Surrogate-model predictions

1. α-quartz SiO2, P_Si-Si_i pair: ML-predicted HSE06 binding energy of the pair in charge state +3 -1.85 eV
2. wurtzite AlN, chlorine atom occupying a nitrogen site paired with silicon replacing an aluminum atom: surrogate HSE06 (remark: shallow levels aren't counted) transition level above valence band (+1/0) 5.31 eV
3. θ-Al2O3, Cu on Al's site next to a vacancy of Al: ML-estimated HSE06 binding energy (positive if they attract) (Cu_Al(0) + v_Al(+1) → Cu_Al–v_Al(+1)) 0.51 eV
4. h-BN (space group P63/mmc), Mn-on-B substitution and Mg on the B sublattice on neighbouring sites: ML-estimated HSE06 complex binding energy, Mg_B(+1) + Mn_B(+1) → Mg_B–Mn_B(+2) 1.23 eV